Machine-learning estimates, not calculations

{"compound": "monoclinic zirconium(IV) oxide", "system": "complex formed by the Co interstitial and an Y substitutional on Zr (Co_i–Y_Zr)", "method": "ML-predicted HSE06", "remark": "shallow levels aren't counted", "transition level below conduction band (+1/0) [eV]": 2.33}